Estimates for ideal, clean interfaces

Compound & Method & Remark & Work of separation [J/m²] \\
\hline
Pm3̄m KMgH₃(110) on P3̄m1 Ba₃MgNb₂O₉(112̄0) & ML-predicted r2SCAN+rVV10 & - & 1.46 \\
Fm-3m Rb2O(111) on P63/mmc LaSeF(0001) & ML-predicted r2SCAN+rVV10 & - & 1.46 \\
Hf(0001) on In2O3(110) (bixbyite structure) & ML-predicted r2SCAN+rVV10 & this method failed a lab check: a work of adhesion's change between two substrates & 4.05 \\
P4/mbm Hf₃Ge₂(100) on Pm3̄m YZn(100) & ML-predicted r2SCAN+rVV10 & - & 3.21 \\
wolframite-type InTaO₄(010) covered by Ca(111) & ML-predicted r2SCAN+rVV10 & this method failed a lab check: a work of adhesion's change between two substrates & 2.64 \\
P21/c MoO2(010) on P6/mmm TaB2(0001) & ML-predicted r2SCAN+rVV10 & - & 3.58 \\
Fm3̄m LaSb(100) on Fm3̄m LiF(100) & ML-predicted r2SCAN+rVV10 & this method failed a lab check: work of separation & 0.33 \\
Pm3̄m TiRu(111) on Cmcm VB(001) & ML-predicted r2SCAN+rVV10 & - & 5.06 \\